Q: What does ML-r2SCAN+U+rVV10 give for Li7V5O12 in C2/m, #12?
A: The shear elastic modulus is 84 GPa.

Q: What does ML-DFT-r2SCAN give for CsFe3Cu3Te in Cm, #8?
A: The shear elastic modulus is 19.2 GPa.

Q: What does ML-r2SCAN+rVV10 give for TlCa in P21/m, #11?
A: The shear elastic modulus is 19.5 GPa.

Task: estimate the ML-r2SCAN+rVV10 result for TiGeSb4 in C2/m, #12.
Answer: shear elastic modulus 35.2 GPa